Learned estimates of DFT results for real and hypothetical materials (not first-principles results):

Task: estimate the ML-r²SCAN result for Al16Ti16Nb15Ce (P-3m1, no. 164).
Answer: elastic shear modulus 72 GPa

Task: estimate the ML-r²SCAN result for cadmium germanium arsenide(211) surface (I-42d, no. 122).
Answer: γ_surf 0.64 J m-2

Q: What does ML-r²SCAN give for Mn2PtTa4(0001) surface (P6_222, no. 180)?
A: The γ_surf is 2.58 J m-2.

Q: What does ML-r²SCAN give for a-La2O3-Al2O3-SiO2 (molar ratio 38.1:31.4:30.5) (remark: a learned potential made the glass)?
A: The estimated energy gap including band tails is 4.27 eV.

Task: estimate the ML-r²SCAN result for a-ZnO-In2O3-SiO2 (molar ratio 67.8:17:15.2) (remark: a learned potential made the glass).
Answer: dielectric constant κ (static) 12.6

Task: estimate the ML-r²SCAN result for a-Si0.88Ti0.12O1.22N0.52 (remark: a learned potential made the glass).
Answer: energy of formation per atom -2.28 eV per atom

Task: estimate the ML-r²SCAN result for LaYO3(310) surface (Cmcm, no. 63) (from the bulk band edges).
Answer: ionization energy 5.20 eV

Q: What does ML-HSE06 + spin-orbit coupling give for the AlSb/AlSb interface grown on In0.5Al0.5As(001) (remark: this method failed a lab check)?
A: The conduction band discontinuity ΔE_c (positive if higher in the second layer) is -0.01 eV.

Task: estimate the ML-r²SCAN+rVV10 with HSE06 band edges result for AgInSe2(101) [I-42d] on BeSe(110) [F-43m].
Answer: valence band discontinuity ΔE_v (positive if higher in AgInSe2) 0.56 eV

Q: What does ML-r²SCAN give for a Ga3Tl electrode on a-Al2O3 (remark: a learned potential made the glass; this method failed a lab check)?
A: The metal gate effective work function is 3.86 eV.

Q: What does ML-HSE06 + spin-orbit coupling give for the In0.6875Ga0.3125As0.0625P0.75Sb0.1875/InAlSb (In content 25%) interface grown on CdS(001) (remark: this method failed a lab check)?
A: The conduction band discontinuity ΔE_c (positive if higher in In0.25Al0.75Sb) is 0.51 eV.

Task: estimate the ML-r²SCAN+rVV10 result for Zr2KSbTe2 (P-3m1, no. 164).
Answer: estimated band gap 0.00 eV

Q: What does ML-r²SCAN+rVV10 give for a-SiO2-CaO-B2O3 (molar ratio 59.3:30.8:9.9) (remark: a learned potential made the glass)?
A: The Young's modulus is 61 GPa.

Q: What does ML-r²SCAN give for LaRhF6 (Fm-3m)?
A: The CBM effective mass is 1.75 m₀.

Task: estimate the ML-HSE06 + spin-orbit coupling result for the GaAs/InGaAs (In content 75%) interface grown on InP(001) (remark: this method failed a lab check).
Answer: valence band discontinuity ΔE_v (positive if higher in GaAs) 0.09 eV

Q: What does ML-r²SCAN+rVV10 give for SnCa2S4 (Cmmm, no. 65)?
A: The average LTC at 300 K excluding isotope scattering, from r2SCAN Boltzmann transport calculations is 6.7 W m-1 K-1.

Q: What does ML-r²SCAN give for a Rh3Cr electrode on a-ZrO2, with 7 O/nm² at the interface (remark: a learned potential made the glass; this method failed a lab check)?
A: The metal gate effective work function is 5.45 eV.

Task: estimate the ML-RPBE result for Zn2Cu2Pd(010) surface (Immm, no. 71).
Answer: RPBE E_ad(CH3) 1.18 eV

Q: What does ML-r²SCAN give for the (20-25) surface of Zr2V3Co (R-3m)?
A: The electron work function is 3.57 eV.

Task: estimate the ML-r²SCAN result for an amorphous SiO2/HfO2 gate stack with 3.6×10¹⁴ cations/cm² in its 50% B–50% Li oxide dipole layer (remark: a learned potential made the glass; this method failed a lab check; the HfO2 is largely crystalline).
Answer: threshold voltage shift ΔV_th -0.714 V

Q: What does ML-r²SCAN+rVV10 give for amorphous Ba50Ge37In13 oxide (remark: a learned potential made the glass)?
A: The ΔE_form is -2.46 eV per atom.

Q: What does ML-r²SCAN give for amorphous SiO2/HfO2 with an oxide layer of 75% Ac and 25% Nb (remark: a learned potential made the glass; this method failed a lab check; the HfO2 is largely crystalline)?
A: The threshold voltage shift ΔV_th is -0.502 V.

Task: estimate the ML-r²SCAN+rVV10 result for YCeRb2Se4 (P2/m, no. 10).
Answer: formation enthalpy -2.03 eV per atom

Task: estimate the ML-r²SCAN with hybrid band edges result for a-HfO2 on a GaSb substrate (remark: a learned potential made the glass; this method failed a lab check).
Answer: conduction band discontinuity (HfO2 relative to GaSb) 2.31 eV